formula	symmetry	theory	result
Ru$_3$Y	#83	ML-DFT-r2SCAN	Fermi-level spin polarization magnitude 4.1 %
BaCu$_6$N$_8$	#44	ML-DFT-r2SCAN	vibrational free energy at 50 K 69.4 meV atom⁻¹